Neural-network predictions for real and hypothetical materials (not first-principles results):

compound & symmetry & system & method & remark & result \\
\hline
AlCdSiAs₃ & P3₁, #144 & C replacing As (C_As), in the growth that favours it most & ML-r2SCAN+rVV10 with HSE06 band edges & further charges may be stable & formation energy with Fermi level in mid gap 1.6 eV \\
ordered Cd₀.₂₅Zn₀.₇₅Se & P-4m2, #115 & missing Cd atom (v_Cd), in the growth that favours it most & ML-r2SCAN+rVV10 with HSE06 band edges & further charges may be stable & formation energy with Fermi level in mid gap 1.1 eV \\
Ba₃SrSiN₄ & I4₁/a, #88 & missing Ba atom (v_Ba), in the growth that favours it most & ML-r2SCAN with HSE06 band edges & further charges may be stable & formation energy with Fermi level in mid gap 2.4 eV \\
Pt₂Ba₅O₉ & P321, #150 & interstitial H (Hᵢ), in the growth that favours it most & ML-r2SCAN with HSE06 band edges & further charges may be stable & formation energy with Fermi level in mid gap 1.2 eV \\
RaGe₇P₁₂ & R-3, #148 & Rb replacing Ra (Rb_Ra) & an ML model of the study of a defect (r2SCAN, against HSE06's band edges) & further charges may be stable & defect's formation energy in mid-gap, under the growth that favours it 0.3 eV \\
AlInS₃ & Cc, #9 & missing S atom (v_S), in the growth that favours it most & ML-r2SCAN+rVV10 with HSE06 band edges & further charges may be stable & formation energy with Fermi level in mid gap 1.0 eV \\
CaF2 & Pnma & interstitial Al & an ML model of the study of a defect (r2SCAN, against HSE06's band edges) & further charges may be stable & defect's formation energy in mid-gap, under the growth that favours it 1.9 eV \\
SnZnO₃ & R3c, #161 & interstitial H (Hᵢ) & an ML model of the study of a defect (r2SCAN, against HSE06's band edges) & further charges may be stable & defect's formation energy in mid-gap, under the growth that favours it -0.4 eV \\
ZrSe₂O₈ & P2₁3, #198 & interstitial H (Hᵢ) & an ML model of the study of a defect (r2SCAN, against HSE06's band edges) & further charges may be stable & defect's formation energy in mid-gap, under the growth that favours it 0.5 eV \\
WZrAu₆S₈ & F-43m, #216 & Sr replacing Au (Sr_Au), in the growth that favours it most & ML-r2SCAN with HSE06 band edges & further charges may be stable & formation energy with Fermi level in mid gap 1.8 eV \\
B2P2O7F2 & R-3 & interstitial F, in the growth that favours it most & ML-r2SCAN with HSE06 band edges & further charges may be stable & formation energy with Fermi level in mid gap 1.3 eV \\
B3Sb2Te5 & I-43m & Te vacancy, in the growth that favours it most & ML-r2SCAN with HSE06 band edges & further charges may be stable & formation energy with Fermi level in mid gap 2.5 eV \\
ZnCO3 & R-3c & F on O's site, in the growth that favours it most & ML-r2SCAN with HSE06 band edges & further charges may be stable & formation energy with Fermi level in mid gap 1.8 eV \\
Ga₂NP & P-4m2, #115 & interstitial H (Hᵢ) & an ML model of the study of a defect (r2SCAN+rVV10, against HSE06's band edges) & further charges may be stable & defect's formation energy in mid-gap, under the growth that favours it 1.0 eV \\
Zn₂GeO₄ & I-42d, #122 & N replacing O (N_O) & an ML model of the study of a defect (r2SCAN, against HSE06's band edges) & further charges may be stable & defect's formation energy in mid-gap, under the growth that favours it 2.5 eV \\
La2ZnTiO6 & P21/c & V on Ti's site, in the growth that favours it most & ML-r2SCAN with HSE06 band edges & further charges may be stable & formation energy with Fermi level in mid gap 0.1 eV \\